## triclinic Ag$_{2}$GeIr$_{2}$Se$_{5}$Te$_{2}$ in P1
ML-HSEsol results
static permittivity: 14.9

## triclinic GeH$_{8}$Li$_{2}$N$_{4}$ in P$\bar{1}$
ML-r²SCAN results
static permittivity: 5.21

## MgCl2·Ca2O in Pnma
ML-r2SCAN and r2SCAN+rVV10 results
static permittivity: 9.6

## monoclinic AtTe in C2/m
ML-r²SCAN results
static permittivity: 29.3

## triclinic BO$_{5}$S in P$\bar{1}$
ML-r²SCAN results
static permittivity: 4.78

## tetragonal Mg$_{2}$IrH$_{5}$ (magnesium iridium hydride) in P4/nmm
ML-r²SCAN results
static permittivity: 18.1

## rhombohedral InKMoO$_{6}$Pb in R3
ML-r2SCAN and HSE06 results
static permittivity: 31.2

## triclinic HLaO$_{2}$ in P1
ML-r²SCAN results
static permittivity: 16.2

## monoclinic La$_{2}$WO$_{5}$ (lanthanum tungsten oxide) in C2/m
ML-r2SCAN+U results
static permittivity: 22.3

## tetragonal O$_{6}$RhSbSn in P4$_{2}$nm
ML-r2SCAN and HSE06 results
static permittivity: 10.4

## monoclinic CsSn$_{2}$I$_{5}$ (cesium tin iodide) in C2/m
ML-r2SCAN+rVV10 results
static permittivity: 47.2

## monoclinic Ca$_{2}$Sc$_{2}$O$_{5}$ (calcium scandium oxide) in C2/m
ML-r²SCAN results
static permittivity: 15.1

## SiWO4 in P-421m
ML-r2SCANh results
static permittivity: 15.7

## monoclinic Mg$_{7}$H$_{6}$C$_{19}$O$_{31}$ in Cm
ML-r²SCAN results
static permittivity: 4.79

## monoclinic AgCo$_{2}$CrF$_{12}$Rh in P2$_{1}$
ML-r2SCAN+U and HSE06 results
static permittivity: 6.08

## monoclinic In$_{12}$O$_{31}$Rb$_{2}$Tl$_{4}$W$_{2}$ in P2$_{1}$
ML-r2SCANh results
static permittivity: 16.4

## monoclinic MgRu$_{2}$Se$_{5}$ (magnesium ruthenium selenide) in C2/m
ML-r²SCAN results
static permittivity: 21.1

## orthorhombic BiISe$_{2}$Sn in Pnma
ML-r2SCAN+rVV10 results
static permittivity: 50.6

## monoclinic CaInNbO$_{5}$ (calcium indium niobium oxide) in C2/c
ML-HSE06 results
static permittivity: 41.0

## tetragonal Cu$_{2}$O$_{5}$Si in P4mm
ML-r2SCAN+rVV10 and HSE06 results
static permittivity: 5.83

## orthorhombic BaGaAlO$_{4}$ (barium gallium aluminum oxide) in Pnma
ML-HSE06 results
static permittivity: 11.0

## orthorhombic Nd$_{2}$O$_{6}$Te in P2$_{1}$2$_{1}$2$_{1}$
ML-r2SCANh results
static permittivity: 12.7

## monoclinic SrC$_{4}$H$_{4}$O$_{6}$·H$_{2}$O in P2$_{1}$
ML-r²SCAN results
static permittivity: 5.22

## Li2FeF4 in Pmmm
ML-r2SCAN+U and HSE06 results
static permittivity: 9.1

## monoclinic Bi3HfNbO9 in P21, no. 4
ML-r2SCAN and r2SCAN+rVV10 results
static permittivity: 50.1

## tetragonal As$_{16}$Be$_{4}$Cd$_{3}$HgSi$_{8}$ in I$\bar{4}$
ML-r2SCAN and r2SCAN+rVV10 results
static permittivity: 12.9

## triclinic Zn$_{9}$In$_{7}$Ga$_{7}$Se$_{26}$ (zinc indium gallium selenide) in P$\bar{1}$
ML-r²SCAN results
static permittivity: 13.8

## triclinic MgV$_{2}$F$_{12}$ (magnesium vanadium fluoride) in P$\bar{1}$
ML-r2SCAN+U+rVV10 and HSE06 results
static permittivity: 5.56

## monoclinic Pb$_{2}$WO$_{6}$ (lead tungsten oxide) in C2/m
ML-r2SCAN+U and HSE06 results
static permittivity: 41.5

## monoclinic YScO$_{3}$ (yttrium scandate) in P2$_{1}$/c
ML-r2SCAN+U and HSE06 results
static permittivity: 21.6

## Ag3CoF6 in P21/c
ML-r2SCAN+U and HSE06 results
static permittivity: 9.4

## cubic Ba$_{7}$SSe$_{7}$Sr in F$\bar{4}$3m
ML-r2SCAN+rVV10 results
static permittivity: 10.9